Estimates, from a fitted model

For each compound: ML-estimated energy gap [eV]; ML-estimated volume per atom [Å³ per atom]; ML-estimated formation enthalpy [eV/at.]
La$_{2}$SI$_{2}$O$_{11}$: 4.76 15.23 -1.96
Na$_{2}$TeWO$_{6}$: 3.94 14.22 -1.92
Ba$_{5}$Fe$_{3}$Ge$_{12}$P$_{16}$: 0.87 22.1 -0.51
K1.9Na0.1Nd2Ti3O10: 3.38 12.97 -3.29
ordered In$_{0.8}$Al$_{0.2}$Sb (R3m): 0.54 33.0 -0.18
Ag$_{0.8}$Fe$_{1.6}$Se$_{1.8}$Te$_{0.2}$ (I4/m): 0.53 21.2 -0.30
calcium samarium telluride (CaSm$_{2}$Te$_{4}$): 1.31 34.4 -1.68
Sm2Cr2Ag2S7: 1.42 20.2 -1.27